orthorhombic Mn$_2$Cu$_4$HgGe$_2$S$_9$ in Fdd2, at 300 K
functional: ML-DFT-r2SCAN
isotopically pure lattice thermal conductivity: 1.3 W/m·K

rhombohedral SbB$_3$S$_6$(10$\bar{1}$1) in R3, from the bulk band edges
functional: ML-r2SCAN+rVV10
ionisation energy: 6.2 eV

triclinic Si$_{12}$H$_8$CoO$_8$ in P$\bar{1}$
functional: ML-r2SCAN+rVV10
predicted E$_g$: 1.2 eV

single-layer GaSe/Pt$_3$Sn (111)
functional: ML-r2SCAN+rVV10
unrelaxed work of separation W$_{sep}$: 0.6 J m⁻²

tetragonal intermetallic TaNb$_2$La$_6$ in P4$_2$/mnm
functional: ML-DFT-r2SCAN
shear modulus μ: 19 GPa

tetragonal zinc manganese oxide (ZnMn$_2$O$_4$) in I4$_1$/amd
functional: ML-DFT-r2SCAN
shear modulus μ: 63 GPa

F-43m BeSe(110) on C2/m MnPS3(001)
functional: ML-r2SCAN+rVV10 with HSE06 band edges
VBM of BeSe relative to MnPS$_3$: 0.5 eV

amorphous Si53N38H9 at 2.165 g/cm³
functional: ML-DFT-r2SCAN
remark: a learned potential made the glass
zero-frequency dielectric constant: 9

monoclinic thallium calcium neptunium sulfide (Tl$_2$CaNpS$_4$) in P2/m, (111) face, from the bulk band edges
functional: ML-DFT-HSE06
ionisation energy: 5.0 eV

tetragonal sodium gold molybdenum selenide (Na$_3$AuMo$_6$Se$_8$) in I4
functional: ML-DFT-r2SCAN
bulk modulus: 46 GPa

cubic Pd (111) on an orthorhombic InS (100) substrate
functional: ML-r2SCAN+rVV10 with HSE06 band edges
remark: this method failed a lab check
Schottky barrier to the conduction band: 0.3 eV

monoclinic In(TeO$_3$)F in P2$_1$/c, at 300 K
functional: ML-r2SCAN+rVV10
isotopically pure lattice thermal conductivity: 4 W/m·K